Task: estimate the ML-r²SCAN result for hexagonal Ti5V3Fe20Co2 (space group P-6m2).
Answer: plasma frequency 2.64 eV

Task: estimate the ML-r2SCAN with HSE06 band edges result for the Ti3AlC2/InAlAs2(110) metal-semiconductor junction (remark: this method failed a lab check).
Answer: barrier height Φ_Bn 0.33 eV